Rough figures, taken from calculations and perturbed at random

Calculations on the Mg(Si)–Al(Si) complex in quartz (SiO₂) in P3₂21, No. 154 with approximate HSE06 (remark: the host may rearrange around Al_Si–Mg_Si(+2); the host may rearrange around Al_Si–Mg_Si(+1)) yield an E_CBM - E(+/2+) of 7.06 eV.

With approximate HSE06, we obtain for the V(O)–V(O) complex in baddeleyite-type HfO₂ an E_CBM - E(3+/4+) of 2.84 eV.